Neural-network predictions (not first-principles results):

crystal, symmetry, method, remark, predicted SOC-corrected minimum direct gap [eV]
potassium cadmium iodide (KCd2I5), P1, ML-r2SCAN+rVV10, -, 2.68
yttrium indium vanadium oxide (YInV2O8), P-3m1, ML-HSE06, -, 4.89
RbTlF4, P3121, ML-r2SCAN, -, 3.28
rubidium sodium bismuth bromide (RbNa2BiBr6), R3, ML-r2SCAN+rVV10, -, 2.95
K2Si3AgO12, Amm2, ML-r2SCAN, -, 1.02
lanthanum niobium oxide (La3NbO7), P-1, ML-HSE06, -, 4.59
barium bismuth sulfide (Ba4Bi2S), I4/mmm, ML-r2SCAN+rVV10, -, 0.39
strontium zinc tin sulfide (Sr2ZnSnS4), P2/m, ML-r2SCAN+rVV10, -, 1.64
thallium tantalum oxide (TlTaO4), P2/c, ML-HSE06, -, 3.98
Ag2CaSSe3Sn, Cm, ML-r2SCAN+rVV10, -, 0.71
AuCoP2S8, Pm, ML-GW (G0W0@r2SCAN), -, 1.49
C6CaN6S6Sr2, I4/mmm, ML-r2SCAN, -, 4.17
LiSbBr4, C2/c, ML-HSE06, -, 3.11
GeHf2O12SiSr4, P-1, ML-r2SCAN, -, 4.89
RbPb2P5S15, Pc, ML-HSE06, -, 2.96
calcium indium iodide (CaIn2I8), C2/m, ML-r2SCAN+rVV10, -, 2.03
strontium samarium technetium nitride (SrSmTcN4), P21/m, ML-HSE06, 4f levels left out, 2.84
Cu3GeO4, P2/m, ML-r2SCAN, -, 0.59
As2Cs4Ge, R-3m, ML-GW (G0W0@HSE06), -, 1.55
Nb2Rh6WO17, Pmm2, ML-HSE06, -, 1.54
Cd8Sb3At5, Pm, ML-HSE06, -, 0.58
B2MgPb2S6, C2/m, ML-HSE06, -, 2.28
As3Li2Mg3P5Sr7, P21, ML-GW (G0W0@r2SCAN), -, 1.82
rubidium sodium thorium bromide (RbNaThBr6), P-31c, ML-r2SCAN+rVV10, -, 4.50